Surrogate-model predictions for possibly hypothetical materials.

Crystal, Method, Unrelaxed W_sep [J/m2]
monolayer PtS2 on Mo(100), ML-r2SCAN+rVV10, 4.59
single-layer SnS/ZrSiS interface, ML-r2SCAN+rVV10, 0.35
single-layer ZrSe3/TaN(110) interface, ML-r2SCAN+rVV10, 3.84
single-layer TiS3/AuIn2(111) interface, ML-r2SCAN+rVV10, 0.55
single-layer SnSe/AuIn2(111) interface, ML-r2SCAN+rVV10, 0.64
monolayer GaTe on NbN(100), ML-r2SCAN+rVV10, 0.86
monolayer BiOBr on PtTe, ML-r2SCAN+rVV10, 0.24
single-layer ZrSe2/Ta2Se interface, ML-r2SCAN+rVV10, 0.41
single-layer ZrS3/Pd(100) interface, ML-r2SCAN+rVV10, 2.33
single-layer TiS3/Rh(111) interface, ML-r2SCAN+rVV10, 2.44
monolayer MoTe2 on graphite, ML-r2SCAN+rVV10, 0.33
single-layer WSSe (Se side down)/Os(10-10) interface, ML-r2SCAN+rVV10, 1.35
single-layer SnO/Pd(100) interface, ML-r2SCAN+rVV10, 2.52
single-layer BiOCl/Ti3C2Cl2 interface, ML-r2SCAN+rVV10, 0.21
monolayer WS2 on Rh(110), ML-r2SCAN+rVV10, 1.67
single-layer Bi2Te3/graphite interface, ML-r2SCAN+rVV10, 0.26